Approximate values from a learned model for real and hypothetical materials.

## CaSr$_6$VO$_8$ (space group P4/mmm), for T = 300 K
ML-r2SCAN+U results
frequency below which heat is carried (50%): 55.9 cm-1

## As2Hf3O9 (space group P63/m), at 300 K
ML-DFT-r2SCAN results
frequency below which heat is carried (50%): 39.0 cm-1

## MgSN$_2$ (space group P6$_3$/mmc), for T = 300 K
ML-DFT-r2SCAN results
frequency below which heat is carried (50%): 131 cm-1

## RbNd$_2$CuSe$_4$ (space group Cmcm), for T = 300 K
ML-DFT-r2SCAN results
frequency below which heat is carried (50%): 35.9 cm-1

## C$_8$H$_6$N$_2$O$_5$W (space group P$\bar{1}$), for T = 300 K
ML-DFT-r2SCAN results
frequency below which heat is carried (50%): 40.2 cm-1

## HfZr$_2$SiSn$_2$Se$_{12}$ (space group P2$_1$), for T = 300 K
ML-r2SCAN+rVV10 results
frequency below which heat is carried (50%): 26.0 cm-1

## CaZnBe$_2$(BO$_3$)$_2$F$_2$ (space group P$\bar{3}$), for T = 300 K
ML-DFT-r2SCAN results
frequency below which heat is carried (50%): 91 cm-1

## Al$_2$SiSe (space group I$\bar{4}$2d), for T = 300 K
ML-DFT-r2SCAN results
frequency below which heat is carried (50%): 59.3 cm-1

## Cd$_2$Ta$_2$S$_7$ (space group Fd$\bar{3}$m), for T = 300 K
ML-DFT-r2SCAN results
frequency below which heat is carried (50%): 32.0 cm-1

## Mg3ScN3 (space group P21), at 300 K
ML-DFT-r2SCAN results
frequency below which heat is carried (50%): 81.8 cm-1

## BaSrS2 (space group Pm), at 300 K
ML-r2SCAN+rVV10 results
frequency below which heat is carried (50%): 45.7 cm-1

## C$_{26}$H$_{26}$N$_2$O$_3$S (space group P1), for T = 300 K
ML-DFT-r2SCAN results
frequency below which heat is carried (50%): 43.6 cm-1

## K2ZnAu4S4 (space group P1), at 300 K
ML-DFT-r2SCAN results
frequency below which heat is carried (50%): 20.3 cm-1

## Te3S2 (space group I-43m), at 300 K
ML-DFT-r2SCAN results
frequency below which heat is carried (50%): 21.2 cm-1

## CuCd2BSe4 (space group I-4), at 300 K
ML-DFT-r2SCAN results
frequency below which heat is carried (50%): 27.6 cm-1

## BaMn$_2$O$_5$ (space group Pbam), for T = 300 K
ML-r2SCAN+U results
frequency below which heat is carried (50%): 67.5 cm-1

## TaPCl$_3$O$_3$F (space group Pna2$_1$), for T = 300 K
ML-r2SCAN+rVV10 results
frequency below which heat is carried (50%): 33.0 cm-1

## La$_2$Te$_3$ (space group Fddd), for T = 300 K
ML-r2SCAN+rVV10 results
frequency below which heat is carried (50%): 26.2 cm-1

## AgCuAl$_2$Te$_4$ (space group I$\bar{4}$2m), for T = 300 K
ML-r2SCAN+rVV10 results
frequency below which heat is carried (50%): 32.9 cm-1

## Ni$_3$Te$_2$SO$_{12}$ (space group Pmmn), for T = 300 K
ML-r2SCAN+U results
frequency below which heat is carried (50%): 52.2 cm-1

## Li$_2$CaTiF$_8$ (space group I$\bar{4}$), for T = 300 K
ML-DFT-r2SCAN results
frequency below which heat is carried (50%): 62.2 cm-1

## In$_3$CoO$_7$ (space group Ama2), for T = 300 K
ML-r2SCAN+U results
frequency below which heat is carried (50%): 52.7 cm-1

## YbI$_3$ (space group R$\bar{3}$), for T = 300 K
ML-r2SCAN+rVV10 results
frequency below which heat is carried (50%): 22.6 cm-1

## VSn$_6$O$_9$F$_{11}$ (space group C2/c), for T = 300 K
ML-r2SCAN+rVV10 results
frequency below which heat is carried (50%): 53.2 cm-1

## Ba2Ta4Zn2PdO16 (space group P21/c), at 300 K
ML-DFT-r2SCAN results
frequency below which heat is carried (50%): 45.6 cm-1

## SrFe$_2$(As$_2$O$_7$)$_2$ (space group P$\bar{1}$), for T = 300 K
ML-r2SCAN+U results
frequency below which heat is carried (50%): 65.9 cm-1

## ZrINO$_5$ (space group I4), for T = 300 K
ML-DFT-r2SCAN results
frequency below which heat is carried (50%): 46.5 cm-1

## LiSr2(CO2)H3 (space group Fd-3m), at 300 K
ML-DFT-r2SCAN results
frequency below which heat is carried (50%): 58.2 cm-1

## Ga(BF$_4$)$_2$ (space group C2/c), for T = 300 K
ML-r2SCAN+U results
frequency below which heat is carried (50%): 45.1 cm-1

## PbMn(BO$_3$)$_2$ (space group R$\bar{3}$), for T = 300 K
ML-r2SCAN+U results
frequency below which heat is carried (50%): 66.3 cm-1

## Cs2PtI4 (space group P4/mmm), at 300 K
ML-r2SCAN+rVV10 results
frequency below which heat is carried (50%): 19.2 cm-1

## CdLaAgTe$_2$S (space group Cmcm), for T = 300 K
ML-r2SCAN+rVV10 results
frequency below which heat is carried (50%): 27.1 cm-1